Estimates for ideal, clean interfaces

PbTe (110) on CaBr$_2$ (110) | estimated r2SCAN+rVV10 | work of separation 0.3 J/m²
Rh$_2$O$_3$ (100) on MgGeN$_2$ (010) | estimated r2SCAN+rVV10 | work of separation 3.29 J/m²